# A fitted model's guesses for possibly hypothetical materials

When a H interstitial in Mg2Al2O5 (P-1) is calculated with ML-DD-RSH-CAM (remark: further charges may be stable), the transition level above valence band (+1/0) is 6.0 eV. When Si on Ga's site in Na2GaInO4 (P-3m1) is calculated with ML-r²SCAN with HSE06 band edges (remark: further charges may be stable), the transition level above valence band (+1/0) is 3.7 eV.